Surrogate-model predictions

o-HfO₂ (Pca2₁), indium-scandium pair (In_Hf–Sc_Hf)
functional: surrogate HSE06
Eb for In_Hf (q = +1) + Sc_Hf (q = +1) → (In_Hf–Sc_Hf) (q = +2) (positive = bound): 0.71 eV